Estimated by a model fitted to DFT

formula  system  method  result
theta-Al2O3  substitutional rhenium on the aluminum site adjacent to substitutional nitrogen on the oxygen site  estimated HSE06 hybrid DFT  binding energy (positive = bound) for N_O⁰ + Re_Al²⁺ ⇌ (N_O-Re_Al)²⁺ 0.36 eV
bixbyite Y2O3  sodium in an interstitial position adjacent to substitutional calcium on the yttrium site  ML-HSE06 hybrid DFT  binding energy (positive = bound) for neutral defects 5.28 eV